ML estimates for materials that may not exist:

* Ir2HfSi (space group Pnma): ML-r2SCAN room-temperature resistivity 87 micro-ohm cm
* HfScGe (space group I4/mmm, No. 139): ML-PBEsol room-temperature resistivity 52 micro-ohm cm